| Formula | Space group | System | Functional | Result |
|---|---|---|---|---|
| (0 1 2)-oriented Y2Rh4IrB4 surface | Fmmm | - | an ML model of the study of adsorption in HSE06 (starting from r2SCAN's structures) | HSE06 ΔE_ads(H) -1.00 eV |
| (1 0 4)-oriented Er2CuSn surface | P4/mmm | - | ML-RPBE | Ead of H using RPBE -0.68 eV |
| (2 0 -1)-oriented Cu2ZnIn2S5 surface | Cm | - | ML-RPBE | Ead of H using RPBE 0.24 eV |
| (1 3 1)-oriented Ag5SbS6 surface | C2/m | - | ML-RPBE | Ead of H using RPBE -0.34 eV |
| Fe4GeSi | P4/nmm | (110) surface | ML-RPBE | Ead of N using RPBE -0.42 eV |
| (0 1 1)-oriented Os3Mn3B2 surface | P2_1 | - | ML-RPBE | Ead of O using RPBE -0.86 eV |
| (1 1 3)-oriented Pd5AgAu3In surface | P4/mmm | - | ML-RPBE | Ead of O using RPBE 1.74 eV |
| LaRh2GaP | P4/nmm | (103) surface | ML-RPBE | Ead of H using RPBE -0.42 eV |
| LaScPd2 | R-3m | (10-17) surface | an ML model of the study of adsorption in HSE06 (starting from r2SCAN+rVV10's structures) | HSE06 ΔE_ads(H) -0.78 eV |
| (0001)-oriented Sc2ON surface | R-3m | - | an ML model of the study of adsorption in HSE06 (starting from r2SCAN's structures) | HSE06 ΔE_ads(O) -2.69 eV |
| (1 1 2)-oriented Ag2MgSnSe4 surface | I-42m | - | an ML model of the study of adsorption in HSE06 (starting from r2SCAN+rVV10's structures) | HSE06 ΔE_ads(S) 0.39 eV |
| (10-14)-oriented Sc2SiTe surface | R-3m | - | an ML model of the study of adsorption in HSE06 (starting from r2SCAN's structures) | HSE06 ΔE_ads(H) -0.21 eV |
| (4 1 1)-oriented LiMg2Pt5 surface | I4/mmm | - | an ML model of the study of adsorption in HSE06+D4 (starting from r2SCAN's structures) | adsorption energy of oxygen from HSE06 with the D4 dispersion correction 0.43 eV |
| Sc5Rh4Cu10 | P4/mbm | (110) surface | ML-BEEF-vdW, on RPBE's structures | CO adsorption energy (BEEF-vdW) -1.89 eV |
| (1 1 1)-oriented FeNi7 surface | P4/mmm | - | an ML model of the study of adsorption in HSE06 (starting from r2SCAN+rVV10's structures) | CO adsorption energy (HSE06) -1.79 eV |
| (1 1 -1)-oriented Ta5S8 surface | C2/m | - | ML-RPBE | E_ads of CO (RPBE) -0.86 eV |
| (1 0 0)-oriented Zr2NiAs surface | P2_1/m | - | ML-RPBE | E_ads of OOH (RPBE) 2.18 eV |
| (0 0 1)-oriented MoGa2 surface | Pnma | - | ML-r2SCAN | r2SCAN Ead(CO) -1.93 eV |
| AuZn3LiS5 | C2221 | (101) surface | an ML model of the study of adsorption in HSE06 (starting from r2SCAN's structures) | HSE06 ΔE_ads(O) 1.99 eV |
| (1 1 0)-oriented MnAg4 surface | Im-3m | - | ML-BEEF-vdW, on RPBE's structures | energy of adsorption Ead of oxygen at the BEEF-vdW level 0.24 eV |
| La2Te3 | Fddd | (001) surface | ML-RPBE | Ead of H using RPBE 0.92 eV |
| Mo3Ru8W | Cmcm | (001) surface | ML-RPBE | E_ads of OH (RPBE) -0.58 eV |
| (0 0 1)-oriented Pr3GaCo surface | P4mm | - | an ML model of the study of adsorption in HSE06+D4 (starting from r2SCAN's structures) | adsorption energy of chlorine from HSE06 with the D4 dispersion correction -2.88 eV |
| (1 3 1)-oriented MnIrB3 surface | Cmcm | - | ML-r2SCAN | ΔE_O* (r2SCAN) -0.92 eV |